Predictions of a model fitted to DFT

With ML-HSE, we obtain for La5AgTe8 (I-4) a normal-incidence reflectance below the band gap of 0.28. With ML-HSE, we obtain for tetragonal Hf3Mg4O10 (I4/mmm, #139) a normal-incidence reflectance below the band gap of 0.09. With ML-HSE, we obtain for hexagonal Ba3MgO9TiW (P63mc, #186) a normal-incidence reflectance below the band gap of 0.11. With ML-HSE, we obtain for orthorhombic BaBeCa2Se4 (Cmcm, #63) a normal-incidence reflectance below the band gap of 0.15. Calculations on La2Eu2AmBiO9 (P1) with ML-HSE yield a normal-incidence reflectance below the band gap of 0.13. With ML-r²SCAN and r²SCAN+rVV10, we obtain for orthorhombic InNiPaS3 (Cmcm, #63) a normal-incidence reflectance below the band gap of 0.31. With ML-HSE, we obtain for orthorhombic Ba2F6Ni (Cmce, #64) a normal-incidence reflectance below the band gap of 0.047. Calculations on rhombohedral CuFO2Sr2 (R-3m, #166) with ML-HSE yield a normal-incidence reflectance below the band gap of 0.08. Calculations on orthorhombic AsCdGeP (I212121, #24) with ML-r²SCAN yield a normal-incidence reflectance below the band gap of 0.31. With ML-r²SCAN, we obtain for tetragonal BaF6Hf3O4 (I4/mmm, #139) a normal-incidence reflectance below the band gap of 0.08. With ML-HSE, we obtain for monoclinic Cs2Se4Te (C2/m, #12) a normal-incidence reflectance below the band gap of 0.19. With ML-r²SCAN, we obtain for tetragonal BaCa2I14Ti2 (I4/mmm, #139) a normal-incidence reflectance below the band gap of 0.15. With ML-r²SCAN, we obtain for monoclinic B2O8Si2Zn (P21/c, #14) a normal-incidence reflectance below the band gap of 0.060. Calculations on GaTaO4 (C2/m) with ML-r²SCAN yield a normal-incidence reflectance below the band gap of 0.11. Calculations on orthorhombic BEuO2Se (Cmc21, #36) with ML-r²SCAN yield a normal-incidence reflectance below the band gap of 0.17. With ML-r²SCAN+rVV10 and HSE06, we obtain for orthorhombic F5K2ORh (Cmcm, #63) a normal-incidence reflectance below the band gap of 0.048. With ML-HSE, we obtain for orthorhombic Ca2GaGdO5 (Ima2, #46) a normal-incidence reflectance below the band gap of 0.09. Calculations on NiSn2O5 (P1) with ML-r²SCAN+U and PBEsol+U yield a normal-incidence reflectance below the band gap of 0.14. With ML-r²SCAN and r²SCAN+rVV10, we obtain for orthorhombic Al2CaGaIn7Se22Te2 (Cccm, #66) a normal-incidence reflectance below the band gap of 0.22. With ML-HSE, we obtain for rhombohedral GdScTe3 (R-3, #148) a normal-incidence reflectance below the band gap of 0.25. Calculations on hexagonal BeCrIn3S7 (P63, #173) with ML-HSE yield a normal-incidence reflectance below the band gap of 0.19. With ML-HSE, we obtain for CuInTiSe4 (I-4) a normal-incidence reflectance below the band gap of 0.22. With ML-r²SCAN, we obtain for Ba3SrO4 (Cmmm) a normal-incidence reflectance below the band gap of 0.11. Calculations on monoclinic Nb3O9Y (P21/m, #11) with ML-HSE yield a normal-incidence reflectance below the band gap of 0.14. Calculations on Ba3Sc2TeO9 (P63mc) with ML-r²SCAN yield a normal-incidence reflectance below the band gap of 0.11. With ML-r²SCAN, we obtain for CaInH5 (Pnma) a normal-incidence reflectance below the band gap of 0.12. With ML-r²SCAN, we obtain for rhombohedral LiRhS2 (R-3m, #166) a normal-incidence reflectance below the band gap of 0.28. With ML-r²SCAN, we obtain for tetragonal BePd2Sb2Zr (I-42d, #122) a normal-incidence reflectance below the band gap of 0.39. Calculations on MgCuTeF (P4/nmm) with ML-HSE yield a normal-incidence reflectance below the band gap of 0.19. With ML-r²SCAN and r²SCAN+rVV10, we obtain for monoclinic Sb2O3 (antimony sesquioxide) (C2/m, #12) a normal-incidence reflectance below the band gap of 0.14. Calculations on monoclinic Cu2S16TlYZn12 (C2/c, #15) with ML-HSE yield a normal-incidence reflectance below the band gap of 0.17. Calculations on trigonal KLaS4Sn (P3m1, #156) with ML-r²SCAN and r²SCAN+rVV10 yield a normal-incidence reflectance below the band gap of 0.14.